Learned estimates of DFT results for materials that may not exist (not first-principles results).

Compound & Space group & Method & Incompressibility [GPa] \\
\hline
N$_4$Ta$_3$Zr & Pm$\bar{3}$m & ML-r2SCAN meta-GGA & 329 \\
Tl12Ag5BiNiTa5Te20Se4 & F222 & ML-r2SCAN+rVV10 & 26.8 \\
H$_{12}$Li$_6$Mg$_2$MnRu$_3$ & P$\bar{3}$m1 & ML-r2SCAN meta-GGA & 65 \\
VRu2Ir & P1 & ML-GGA-PBEsol & 327 \\
MnMo$_3$O$_{12}$Tl$_4$ & P$\bar{1}$ & ML-r2SCAN+U & 38.1 \\
Re8O13 & R-3 & ML-r2SCAN+U+rVV10 & 153 \\
URhSb & F-43m & ML-r2SCAN meta-GGA & 118 \\
O$_{47}$SnZr$_{24}$ & P1 & ML-r2SCAN meta-GGA & 186 \\
Ti2Nb10Re3Mn & R-3m & ML-r2SCAN meta-GGA & 189 \\
Fe$_4$Ge$_3$Ni$_3$O$_{12}$ & R3m & ML-r2SCAN+rVV10 & 163 \\
O$_{12}$Sc$_4$Zr$_3$ & P1 & ML-r2SCAN meta-GGA & 191 \\
ordered YAl$_2$Te$_4$I$_{1.5}$Cl$_{2.5}$ & C2/m & ML-r2SCAN+rVV10 & 15.0 \\